Estimated by a model fitted to DFT

Q: What does ML-HSE06 give for a v_O-O_Hf pair in monoclinic ordered Hf0.5Zr0.5O2 in Pc (ordered mixed crystal)?
A: The pairing energy (positive means attraction) for O_Hf^{×} + v_O^{••} ⇌ (O_Hf-v_O)^{••} is 1.35 eV.